# Estimates from a network trained on simulations for known or invented materials

Calculations on tetragonal Ca3Hf4BN4 (space group I-4, no. 82) with ML-r²SCAN yield a ΔEf of -1.27 eV/atom. With ML-r²SCAN, we obtain for a dilute Sn solute in Ta (space group Im-3m) a solution energy referenced to the solute's elemental chemical potential of -0.36 eV. Calculations on TaN-terminated ditantalum nitride (11−21) covered by rhodium(001) with ML-r²SCAN+rVV10 (remark: this method failed a lab check) yield a W_sep of 5.32 J/m2. Calculations on monoclinic NaMnMoO5 (space group Cm, no. 8) with ML-r²SCAN yield a ΔEf of -2.09 eV/atom. With ML-r²SCAN+rVV10, we obtain for orthorhombic Nd2CuInS5 (space group Pnma, no. 62) an electron effective mass of 0.62 m_e. Calculations on a Cr3Au electrode on a-Al2O3 with ML-r²SCAN (remark: a learned potential made the glass) yield an unrelaxed Wad of 1.23 J/m2. With ML-r²SCAN, we obtain for tetragonal Cs2CrF6 (space group I4/mmm, no. 139) a ΔEf of -3.00 eV/atom. Calculations on hexagonal Mg4Al6SiMo3P2S17(10-10) surface (space group P6_3/mmc, no. 194) with ML-r²SCAN+rVV10 yield an E_vac − E_VBM of 4.97 eV. With ML-r²SCAN+rVV10, we obtain for orthorhombic MgNiPt2 (space group Cmmm, no. 65) a ΔEf of -0.52 eV/atom. With ML-r²SCAN, we obtain for cubic Sr7NiF16 (space group Fm-3m, no. 225) a G-modulus of 34.4 GPa. With ML-r²SCAN, we obtain for a solid solution of manganese in gold at a temperature of 800 K a free energy change per solute atom on segregation from the bulk to grain boundaries of -0.05 eV. With ML-r²SCAN, we obtain for monoclinic GaSnI4 (space group C2/m, no. 12) a mh of 0.93 m_e. With ML-r²SCAN with hybrid band edges, we obtain for the a-Al0.6Y0.4O1.5/gallium nitride heterojunction (remark: a learned potential made the glass; this method failed a lab check) a conduction band offset (Al0.6Y0.4O1.5 relative to GaN) of 2.01 eV. With ML-r²SCAN+rVV10, we obtain for BaZnSiS4 (space group Ama2) an average linear thermal expansion coefficient at 300 K of 11.0 ×10⁻⁶ K⁻¹. Calculations on the In0.6875Ga0.3125As0.8125P0.1875/In0.8125Al0.1875P interface, pseudomorphic on GaAs(001) with ML-HSE06 with spin–orbit coupling (remark: this method failed a lab check) yield a ΔEc (In0.8125Al0.1875P relative to In0.6875Ga0.3125As0.8125P0.1875) of 0.55 eV. With ML-HSE06 with spin–orbit coupling, we obtain for the Al0.125Ga0.875Sb/Hg0.4375Mg0.5625Se interface, pseudomorphic on CdS0.625Te0.375(110) (remark: this method failed a lab check) a ΔEc (Hg0.4375Mg0.5625Se relative to Al0.125Ga0.875Sb) of -0.75 eV.